Estimated by a model fitted to DFT

monoclinic TaON(100)/tetragonal Ba2HfS4(001) / ML-r2SCAN+rVV10 / work of separation W_sep: 0.99 J/m²
cubic NiAl(111)/cubic YPd3(100) / ML-r2SCAN+rVV10 / work of separation W_sep: 3.88 J/m²